Surrogate-model predictions

{"compound": "cubic AlP(111)B/cubic RaF2(111) junction", "method": "surrogate r²SCAN+rVV10", "work of separation [J m⁻²]": 1}
{"compound": "cubic Cr(110)/tetragonal Hf3Ge2(100) junction", "method": "surrogate r²SCAN+rVV10", "work of separation [J m⁻²]": 3.4}
{"compound": "cubic SrTiO3(110)/orthorhombic SrTa2O6(100) junction", "method": "surrogate r²SCAN+rVV10", "work of separation [J m⁻²]": 2.5}
{"compound": "cubic CsAu(110)/cubic CdSe(100) junction", "method": "surrogate r²SCAN+rVV10", "work of separation [J m⁻²]": 0.7}
{"compound": "Cmcm TiSi2(001) on P312 SrGeTeO6(11-20)", "method": "surrogate r²SCAN+rVV10", "remark": "this method failed a lab check: work of separation", "work of separation [J m⁻²]": 2.3}
{"compound": "cubic Ni3Si(100)/monoclinic HfS3(001) junction", "method": "surrogate r²SCAN+rVV10", "remark": "this method failed a lab check: work of separation", "work of separation [J m⁻²]": 2.2}
{"compound": "TiSi2(001) (Fddd)/cubic Nb3Au(111) junction", "method": "surrogate r²SCAN+rVV10", "work of separation [J m⁻²]": 3.8}
{"compound": "tetragonal TaAs(101)/orthorhombic ScSi(001) junction", "method": "surrogate r²SCAN+rVV10", "work of separation [J m⁻²]": 2.2}
{"compound": "cubic NiSi2(110)/monoclinic Gd3BiO3(20-1) junction", "method": "surrogate r²SCAN+rVV10", "remark": "this method failed a lab check: work of separation", "work of separation [J m⁻²]": 1.8}
{"compound": "tetragonal TaAs(103)/cubic YZn(100) junction", "method": "surrogate r²SCAN+rVV10", "work of separation [J m⁻²]": 2.8}
{"compound": "Zn(0001) coating on BeO(10−10)", "method": "surrogate r²SCAN+rVV10", "remark": "this method failed a lab check: a work of adhesion's change between two substrates", "work of separation [J m⁻²]": 0.4}
{"compound": "hexagonal TaB2(0001)/rhombohedral Ti2O3(0001) junction", "method": "surrogate r²SCAN+rVV10", "work of separation [J m⁻²]": 3.4}
{"compound": "cubic PdCu3(110)/hexagonal Ho(10-10) junction", "method": "surrogate r²SCAN+rVV10", "work of separation [J m⁻²]": 3.7}
{"compound": "hexagonal BaAg5(10-10)/tetragonal W2B(211) junction", "method": "surrogate r²SCAN+rVV10", "work of separation [J m⁻²]": 2.3}
{"compound": "hexagonal Ru(10-11)/cubic ZnSe(110) junction", "method": "surrogate r²SCAN+rVV10", "remark": "this method failed a lab check: work of separation", "work of separation [J m⁻²]": 2.1}
{"compound": "cubic ZrB12(110)/tetragonal TaRu(110) junction", "method": "surrogate r²SCAN+rVV10", "work of separation [J m⁻²]": 4.7}